Estimated by a model fitted to DFT

β-Si3N4, nearest-neighbor pair of substitutional Zr on the Si sublattice and a Ge_Si substitution; estimated HSE06; pair binding energy (Ge_Si(0) + Zr_Si(0) → Ge_Si–Zr_Si(0)) -0.05 eV
β-Ga2O3, N_O-Sn_Ga complex; ML-HSE06; binding energy (positive if they attract) (N_O(-1) + Sn_Ga(+1) → N_O–Sn_Ga(0)) 0.77 eV
zinc-blende GaP (F-43m), interstitial K adjacent to substitutional Se on the P site; surrogate HSE06; binding energy (positive if they attract) (Se_P(+1) + K_i(+1) → Se_P–K_i(+2)) -0.39 eV
m-HfO2, N at an interstitial site and a single Cu atom replacing Hf on neighbouring sites; estimated HSE06 (remark: shallow levels aren't counted); distance of the -3/-4 level below the conduction band 1.87 eV